| formula | space group | method | result |
|---|---|---|---|
| Li2OsF6 | P42/mnm | ML-r2SCAN+U | hole effective mass along [001] 16.2 mₑ |
| tetragonal Mn6PtRh | No. 139 | ML-DFT (r2SCAN) | bulk modulus (K) 124 GPa |